Within ML-HSE06 + SOC, GaP0.375Sb0.625/Zn0.5Cd0.5Se on InP(001) (remark: this method failed a lab check) is found to have a conduction band step from GaP₀.₃₇₅Sb₀.₆₂₅ to Zn₀.₅Cd₀.₅Se of -0.47 eV.
a Ga₀.₉₃₇₅In₀.₀₆₂₅As/GaP₀.₈₇₅As₀.₁₂₅ heterostructure, (001) orientation, at the in-plane lattice constant of GaAs was studied in ML-HSE06 + SOC (remark: this method failed a lab check), where its conduction band step from In₀.₀₆₂₅Ga₀.₉₃₇₅As to GaAs₀.₁₂₅P₀.₈₇₅ equals 0.17 eV.
a Zn₀.₈₁₂₅Hg₀.₁₈₇₅Se/Zn₀.₈₇₅Cd₀.₁₂₅S₀.₂₅Se₀.₇₅ heterostructure, (001) orientation, at the in-plane lattice constant of ZnSe was studied in ML-HSE06 + SOC (remark: this method failed a lab check), where its conduction band step from Hg₀.₁₈₇₅Zn₀.₈₁₂₅Se to Zn₀.₈₇₅Cd₀.₁₂₅S₀.₂₅Se₀.₇₅ equals 0.36 eV.
Within ML-HSE06 + SOC, an AlSb₀.₅P₀.₅/Al₀.₅In₀.₅As heterostructure, (001) orientation, at the in-plane lattice constant of InP (remark: this method failed a lab check) is found to have a conduction band step from AlP₀.₅Sb₀.₅ to In₀.₅Al₀.₅As of -0.12 eV.
Within ML-HSE06 + SOC, a GaAs/Al₀.₈₇₅In₀.₁₂₅As heterostructure, (001) orientation, at the in-plane lattice constant of AlP₀.₂₅Sb₀.₇₅ (remark: this method failed a lab check) is found to have a conduction band step from GaAs to In₀.₁₂₅Al₀.₈₇₅As of 0.56 eV.
an Al₀.₉₃₇₅Ga₀.₀₆₂₅As₀.₈₇₅P₀.₁₂₅/Ga₀.₆₈₇₅Al₀.₃₁₂₅As heterostructure, (001) orientation, at the in-plane lattice constant of GaAs was studied in ML-HSE06 + SOC (remark: this method failed a lab check), where its conduction band step from Al₀.₉₃₇₅Ga₀.₀₆₂₅As₀.₈₇₅P₀.₁₂₅ to Al₀.₃₁₂₅Ga₀.₆₈₇₅As equals 0.17 eV.
Within ML-HSE06 + SOC, an In₀.₂₅Ga₀.₇₅As₀.₄₃₇₅P₀.₅₆₂₅/Ga₀.₉₃₇₅Al₀.₀₆₂₅As heterostructure, (001) orientation, at the in-plane lattice constant of InP (remark: this method failed a lab check) is found to have a conduction band step from In₀.₂₅Ga₀.₇₅As₀.₄₃₇₅P₀.₅₆₂₅ to Al₀.₀₆₂₅Ga₀.₉₃₇₅As of -0.09 eV.
Within ML-HSE06 + SOC, Al0.125Ga0.875As/AlAs on InAs(110) (remark: this method failed a lab check) is found to have a conduction band step from Al₀.₁₂₅Ga₀.₈₇₅As to AlAs of 0.71 eV.
Within ML-HSE06 + SOC, an In₀.₂₅Al₀.₆₈₇₅Ga₀.₀₆₂₅N/Al₀.₆₂₅In₀.₃₇₅N heterostructure, (0001) orientation, at the in-plane lattice constant of GaN (remark: this method failed a lab check) is found to have a conduction band step from In₀.₂₅Al₀.₆₈₇₅Ga₀.₀₆₂₅N to In₀.₃₇₅Al₀.₆₂₅N of -0.44 eV.
Within ML-HSE06 + SOC, Ge/In0.25Al0.75As on In0.0625Al0.375Ga0.5625As(001) (remark: this method failed a lab check) is found to have a conduction band step from Ge to In₀.₂₅Al₀.₇₅As of 0.23 eV.
Within ML-HSE06 + SOC, a Ge₀.₅₉₃₇₅Si₀.₄₀₆₂₅/Ge heterostructure, (001) orientation, at the in-plane lattice constant of Si₀.₅Ge₀.₅ (remark: this method failed a lab check) is found to have a conduction band step from Si₀.₄₀₆₂₅Ge₀.₅₉₃₇₅ to Ge of 0.17 eV.
a Zn₀.₄₃₇₅Cd₀.₅₆₂₅S₀.₅₆₂₅Te₀.₄₃₇₅/In₀.₅₆₂₅Ga₀.₄₃₇₅As₀.₃₇₅Sb₀.₆₂₅ heterostructure, (001) orientation, at the in-plane lattice constant of InAs was studied in ML-HSE06 + SOC (remark: this method failed a lab check), where its conduction band step from Zn₀.₄₃₇₅Cd₀.₅₆₂₅S₀.₅₆₂₅Te₀.₄₃₇₅ to In₀.₅₆₂₅Ga₀.₄₃₇₅As₀.₃₇₅Sb₀.₆₂₅ equals -0.28 eV.
Within ML-HSE06 + SOC, In0.1875Al0.375Ga0.4375As/Hg0.1875Zn0.8125Se0.25Te0.75 on InP(001) (remark: this method failed a lab check) is found to have a conduction band step from In₀.₁₈₇₅Al₀.₃₇₅Ga₀.₄₃₇₅As to Hg₀.₁₈₇₅Zn₀.₈₁₂₅Se₀.₂₅Te₀.₇₅ of 0.22 eV.
In0.625Al0.25Ga0.125As/AlAs0.875Sb0.125 on GaAs0.3125Sb0.6875(001) was studied in ML-HSE06 + SOC (remark: this method failed a lab check), where its conduction band step from In₀.₆₂₅Al₀.₂₅Ga₀.₁₂₅As to AlAs₀.₈₇₅Sb₀.₁₂₅ equals 0.48 eV.
Within ML-HSE06 + SOC, a CdS₀.₂₅Se₀.₄₃₇₅Te₀.₃₁₂₅/Al₀.₁₈₇₅In₀.₈₁₂₅As heterostructure, (001) orientation, at the in-plane lattice constant of GaSb (remark: this method failed a lab check) is found to have a conduction band step from CdS₀.₂₅Se₀.₄₃₇₅Te₀.₃₁₂₅ to In₀.₈₁₂₅Al₀.₁₈₇₅As of -0.16 eV.
In0.3125Al0.5Ga0.1875As/AlAs on AlAs0.25Sb0.75(001) was studied in ML-HSE06 + SOC (remark: this method failed a lab check), where its conduction band step from In₀.₃₁₂₅Al₀.₅Ga₀.₁₈₇₅As to AlAs equals 0.16 eV.